crystal & symmetry & functional & HSE06 adsorption energy of CH3 [eV] \\
\hline
Mg2Ni3Sn2 (11-20) & No. 160 & an ML model of the study of adsorption in HSE06 (starting from r²SCAN's structures) & 0.62 \\